Machine-learning estimates, not calculations

1. monoclinic HfO2 in P21/c, nearest-neighbour pair of C at a site normally held by O and Mn at a site normally held by Hf: ML-HSE06 neutral complex dissociation energy 3.71 eV